Ta₁₄AuS₂ (space group I4/mmm, #139) by ML-DFT (r2SCAN) -> shear modulus 63 GPa
Cs₃TlSi₂Se₆ (space group P1̄, #2) by ML-DFT (r2SCAN) -> shear modulus 5 GPa